Approximate values: calculated results with some random noise added.

For the valence band offset ΔEv (positive if lower in InP) of the In0.625Al0.25Ga0.125As/InP heterojunction, coherently strained to (001)-oriented InP, approximate HSE06 + SOC yields about 0.2 eV.
If you need the valence band offset ΔEv (positive if lower in Si0.875Sn0.125) for the Si0.625Ge0.375/Si0.875Sn0.125 heterojunction, coherently strained to (001)-oriented Si, approximate HSE06 + SOC gives 0.16 eV.
The approximate HSE06 + SOC data give the valence band offset ΔEv (positive if lower in InP) for the In0.25Ga0.75As/InP heterojunction, coherently strained to (001)-oriented InP as about 0.58 eV.
Applied to the ZnTe/CdS0.875Te0.125 heterojunction, coherently strained to (001)-oriented ZnTe, approximate HSE06 + SOC gives the valence band offset ΔEv (positive if lower in CdS0.875Te0.125) as 0.68 eV.
Checked the approximate HSE06 + SOC valence band offset ΔEv (positive if lower in In0.25Al0.625Ga0.125N) for In0.25Al0.75N/In0.25Al0.625Ga0.125N on GaN(0001) (remark: this method failed a lab check: barrier for holes) and got -0.36 eV.
Approximate HSE06 + SOC valence band offset ΔEv (positive if lower in ZnTe) for the Zn0.875Cd0.125Se0.4375Te0.5625/ZnTe heterojunction, coherently strained to (001)-oriented ZnTe: -0.13 eV.
Note on the Zn0.375Cd0.625Se/MgSe heterojunction, coherently strained to (001)-oriented InP: valence band offset ΔEv (positive if lower in MgSe) with approximate HSE06 + SOC is about 0.7 eV.
The approximate HSE06 + SOC value of the valence band offset ΔEv (positive if lower in Si0.90625Sn0.09375) for the Si0.5625Ge0.4375/Si0.90625Sn0.09375 heterojunction, coherently strained to (001)-oriented Si0.5Ge0.5 is 0.17 eV.
[approximate HSE06 + SOC] The valence band offset ΔEv (positive if lower in ZnTe) for the Hg0.5625Mg0.4375Se/ZnTe heterojunction, coherently strained to (001)-oriented ZnTe is -0.90 eV.
Modelling In0.875Al0.125As/InP on InAs0.0625P0.9375(001) with approximate HSE06 + SOC, one finds that the valence band offset ΔEv (positive if lower in InP) is about 0.54 eV.
The approximate HSE06 + SOC data give the valence band offset ΔEv (positive if lower in Ge) for the Si0.46875Ge0.53125/Ge heterojunction, coherently strained to (001)-oriented Si as -0.76 eV.
Entry for the GaP0.375Sb0.625/In0.8125Al0.1875As0.3125P0.6875 heterojunction, coherently strained to (001)-oriented InP: approximate HSE06 + SOC valence band offset ΔEv (positive if lower in In0.8125Al0.1875As0.3125P0.6875) = 0.79 eV.
As for the AlSb/ZnTe heterojunction, coherently strained to (110)-oriented Hg0.25Cd0.75Se, the valence band offset ΔEv (positive if lower in ZnTe) with approximate HSE06 + SOC comes out at 0.4 eV.
At the approximate HSE06 + SOC level, the valence band offset ΔEv (positive if lower in Zn0.6875Mg0.3125Te) for the GaSb/Zn0.6875Mg0.3125Te heterojunction, coherently strained to (110)-oriented GaSb is 1.12 eV.
In approximate HSE06 + SOC, the valence band offset ΔEv (positive if lower in GaAs) associated with the Al0.6875Ga0.3125P/GaAs heterojunction, coherently strained to (001)-oriented AlAs0.4375P0.5625 is -0.89 eV.
